According to ML-r2SCAN with HSE06 band edges, substitutional bismuth on the lithium site (Bi_Li) in Li₄UO₅ (I4/m) (remark: further charges may be stable) has a (0/+) CTL above the VBM of 3.01 eV. According to ML-r2SCAN with HSE06 band edges, substitutional indium on the cadmium site (In_Cd) in CdTa₂O₆ (P4₂/mnm) (remark: further charges may be stable) has a (0/+) CTL above the VBM of 3.96 eV. According to ML-HSE06, substitutional praseodymium on the magnesium site (Pr_Mg) in Mg₂NbN₃ (C2/c) (remark: further charges may be stable; 4f levels left out) has a (0/+) CTL above the VBM of 2.24 eV. According to ML-r2SCAN+rVV10 with HSE06 band edges, substitutional bromine on the selenium site (Br_Se) in CsSb₂Se₃ (Pnma) (remark: further charges may be stable) has a (0/+) CTL above the VBM of 1.35 eV. At the ML-DD-RSH-CAM level, Mn on Y's site in YAgTe2 (P-421m) (remark: further charges may be stable) shows a (0/+) CTL above the VBM of 0.01 eV. At the ML-HSE06 level, the hydrogen interstitial (Hᵢ) in MgSnN₂ (I4̄2d) (remark: further charges may be stable) shows a (0/+) CTL above the VBM of 2.16 eV. At the ML-DD-RSH-CAM level, S vacancy in Pt2PbS6 (C2/m) (remark: further charges may be stable) shows a (0/+) CTL above the VBM of 0.68 eV. According to ML-HSE06, Al on Zn's site in Cd2ZnSe2S (Cmc21) (remark: further charges may be stable) has a (0/+) CTL above the VBM of 2.02 eV.